ML-hybrid DFT (HSE06) predicts that Bi2CaCrO6 (space group P-1) has a predicted least direct gap of 1.99 eV.
ML-DFT (r2SCAN) gives triclinic Al2Sr3K3Cs3O9 (space group P-1, triclinic) a r2SCAN gap without the coupling of 3.07 eV.
ML-DFT (r2SCAN) gives a trigonal WZrSrO6(10-12) slab (space group P-31c, trigonal) (from the bulk band edges) an electron affinity of 3.57 eV.
ML-r2SCAN+rVV10 gives Y(0001) on MoSi-ended Mo3Si(001) (A15 structure) (remark: this method failed a lab check) a work of adhesion (at most twice the metal's surface energy) of 2.37 J/m².